Crystal  Symmetry  System  Functional  Remark  Result
NaPr4Cu3W8O32  P-1  (013) surface  ML-r²SCAN  4f levels left out  IP 5.32 eV
AuK3S2  Pc, No. 7  -  ML-r2SCAN+rVV10  -  bulk modulus B0 22.1 GPa
FeAl4N5  R3m  (11-20) surface  ML-r²SCAN  -  IP 4.98 eV
GaAs0.375Sb0.625/AlSb on InAs(001)  -  -  ML-HSE06+SOC  this method failed a lab check  valence band offset ΔEv (positive if lower in AlSb) 0.34 eV